ML estimates for possibly hypothetical materials:

ML-r2SCAN+rVV10 run on P63mc ZnO(11-20) on P63/mmc MnTe(0001) (remark: this method failed a lab check) finished: W_sep = 0.6 J/m^2
ML-r2SCAN+rVV10 run on tetragonal RuS2(101) covered by In(001), coincidence cell 3 (remark: this method failed a lab check) finished: W_sep = 1.4 J/m^2
ML-r2SCAN+rVV10 run on Ba2OTe(001) covered by SrO(100), coincidence cell 2 (remark: this method failed a lab check) finished: W_sep = 0.4 J/m^2
ML-r2SCAN+rVV10 run on hexagonal La(0001) covered by Bi2O2Se(101) (remark: this method failed a lab check) finished: W_sep = 2.5 J/m^2